{"formula": "YScInCoWO9", "sg": "P-1", "case": "(110)-oriented surface", "xc": "ML-r²SCAN", "ionization potential [eV]": 6.09}
{"formula": "Ba2SrBi2", "sg": "Cmc2_1", "xc": "ML-r²SCAN and r²SCAN+rVV10", "ε_s": 15.3}
{"formula": "Mn (manganese)", "sg": "I-43m", "case": "dilute limit of Co doping", "xc": "ML-r²SCAN", "enthalpy of solution from the pure element [eV]": -0.35}
{"formula": "hexagonal NdGa2(10-11) on hexagonal AlN(10-10)", "xc": "ML-r²SCAN+rVV10 with HSE06 band edges", "remark": "this method failed a lab check; 4f levels left out", "n-type Schottky barrier [eV]": 2.62}
{"formula": "Bi10Pd3Pt", "sg": "Pnnm", "case": "(011)-oriented surface", "xc": "ML-r²SCAN", "workfunction [eV]": 4.20}
{"formula": "CuTiNbO5", "sg": "I-4c2", "xc": "ML-r²SCAN", "clamped-ion permittivity ε_∞ computed with the r2SCAN functional": 6.32}
{"formula": "BaSi2As2", "sg": "P42mc", "xc": "ML-r²SCAN+rVV10, quasi-harmonic to first order", "mean linear thermal expansion coefficient at 300 K from r2SCAN [×10⁻⁶ K⁻¹]": 10.3}
{"formula": "ThSi16C17N5", "sg": "Cm", "case": "(010)-oriented surface", "xc": "ML-r²SCAN", "specific surface energy [J/m²]": 2.75}
{"formula": "LaTaO4 (lanthanum tantalate)", "sg": "P2_1/c", "case": "Cl_O defect, optimal growth conditions for forming the defect", "xc": "ML-r²SCAN with HSE06 band edges", "remark": "further charges may be stable", "defect formation energy E^f for a mid-gap Fermi level [eV]": 0.29}
{"formula": "CdSTe (Te fraction 0.375)/In0.6875Ga0.3125As0.5625Sb0.4375 (substrate: GaSb(110))", "xc": "ML-HSE06 with spin–orbit coupling", "remark": "this method failed a lab check", "ΔE_c (In0.6875Ga0.3125As0.5625Sb0.4375 relative to CdS0.625Te0.375) [eV]": -0.18}
{"formula": "Ba2SrI6", "sg": "P-62m", "case": "(21-30) surface", "xc": "ML-r²SCAN+rVV10", "ionization potential [eV]": 6.18}
{"formula": "amorphous Sc0.6Ta0.4O1.9 on monolayer WSe2", "xc": "ML-r²SCAN with hybrid band edges", "remark": "a learned potential made the glass; this method failed a lab check", "ΔE_c (Sc0.6Ta0.4O1.9 relative to WSe2) [eV]": 1.13}